Estimated by a model fitted to DFT

rutile SnO2 [P42/mnm], Cu on Sn's site next to Sb on Sn's site by ML-HSE06 -> binding energy of the complex formed via Cu_Sn(-1) + Sb_Sn(+1) → Cu_Sn–Sb_Sn(0) 0.64 eV
β-Si3N4, Te on N's site next to Zr on Si's site by ML-estimated HSE06 -> binding energy for E_F pinned at mid-gap 0.39 eV
zinc-blende SiGe, complex of an Al atom occupying a Si site and O on the Ge site, an ordered alloy by estimated HSE06 -> binding energy (positive if they attract) (Al_Si(-1) + O_Ge(+1) → Al_Si–O_Ge(0)) 1.42 eV
monoclinic ZrO2 [P21/c], magnesium replacing a zirconium atom beside substitutional carbon on the zirconium sublattice by estimated HSE06 -> binding energy (positive if they attract) (C_Zr(-4) + Mg_Zr(-2) → C_Zr–Mg_Zr(-6)) -0.93 eV
diamond cubic Si [Fd-3m], As_Si-Fe_i pair by estimated HSE06 -> binding energy (positive if they attract) (As_Si(+1) + Fe_i(0) + e⁻ → As_Si–Fe_i(0)) 0.09 eV
wurtzite GaN [P63mc], single Sn atom replacing Ga and the Cl_N substitutional defect side by side by ML-HSE06 -> charge-conserving binding energy for Cl_N(0) + Sn_Ga(+1) → Cl_N–Sn_Ga(+1) 0.42 eV
germanium, Cl on Ge's site next to interstitial Cu by ML-estimated HSE06 -> complex binding energy, Cl_Ge(-1) + Cu_i(+1) → Cl_Ge–Cu_i(0) 1.08 eV
Si2N2O [Cmc21], Li substituting for Si next to the Mg_Si substitutional defect by ML-predicted HSE06 -> fixed-charge binding energy for Li_Si(0) + Mg_Si(0) → Li_Si–Mg_Si(0) 2.26 eV
monoclinic HfO2, B_Hf-K_Hf pair by ML-predicted HSE06 -> defect-pair binding energy for B_Hf(-1) + K_Hf(-2) → B_Hf–K_Hf(-3) 1.43 eV
wurtzite AlN, nearest-neighbor pair of a S atom occupying a N site and Mo replacing an Al atom by surrogate HSE06 -> stabilization energy of the pair in Mo_Al(+2) + S_N(+1) → Mo_Al–S_N(+3) -1.12 eV
4H-SiC, sodium interstitial beside interstitial sodium by ML-estimated HSE06 -> energy lowering upon pairing, Na_i(+1) + Na_i(+1) + 2 e⁻ → Na_i–Na_i(0) -0.02 eV
C [Fd-3m], nearest-neighbour pair of the Na_i defect and substitutional Al on the C site by ML-estimated HSE06 -> energy gain upon Al_C(-1) + Na_i(+1) → Al_C–Na_i(0) 1.3 eV
wurtzite ZnO, Sn substituting for Zn paired with Fe on the Zn sublattice at nearest-neighbour distance by ML-predicted HSE06 -> fixed-charge binding energy for Fe_Zn(0) + Sn_Zn(+1) + e⁻ → Fe_Zn–Sn_Zn(0) 0.17 eV
hexagonal BN, Li on B's site next to O on N's site by estimated HSE06 -> binding energy (positive if they attract) (Li_B(-1) + O_N(+1) → Li_B–O_N(0)) 3.56 eV
cubic Y2O3 [Ia-3], single Sr atom replacing Y in the first coordination shell of B occupying one Y site by ML-HSE06 -> binding energy (positive if they attract) (Fermi level at the conduction band's bottom) -0.2 eV
rhombohedral LaAlO3, one S atom in place of a host O atom with one Sr atom in place of a host La atom as its nearest neighbour by estimated HSE06 -> binding energy (positive if they attract) (S_O(+2) + Sr_La(-1) → S_O–Sr_La(+1)) 0.46 eV